Ac3FeSe2NO3 in C2/m / ML-r²SCAN / frequency of the most intense IR-active phonon 424 cm-1
B2O3 in P3121 / ML-r²SCAN / frequency of the most intense IR-active phonon 1271 cm-1
lanthanum copper oxyselenide in P-3m1 / ML-r²SCAN / frequency of the most intense IR-active phonon 318 cm-1
Pb2TeSe6 in C2/m / ML-r2SCAN+rVV10 and r2SCAN / frequency of the most intense IR-active phonon 71 cm-1
TmSc(AsO4)2 in I-4m2 / ML-r²SCAN / frequency of the most intense IR-active phonon 787 cm-1
CrB2O4 in C2/c / ML-r2SCAN+U and HSE06 / frequency of the most intense IR-active phonon 920 cm-1
Rb2U3WO12 in C2/m / ML-r2SCAN+U / frequency of the most intense IR-active phonon 579 cm-1
Y3AuGeS7 in P63 / ML-r²SCAN / frequency of the most intense IR-active phonon 233 cm-1
ScAl3P4 in P-43m / ML-r²SCAN / frequency of the most intense IR-active phonon 422 cm-1
AsAlSe3 in Pmmn / ML-r2SCAN+rVV10 and r2SCAN / frequency of the most intense IR-active phonon 265 cm-1
Sb2Te2Se in R3m / ML-r2SCAN+rVV10 and r2SCAN / frequency of the most intense IR-active phonon 47.4 cm-1
InYSe3 in I4/m / ML-r2SCAN+rVV10 and r2SCAN / frequency of the most intense IR-active phonon 177 cm-1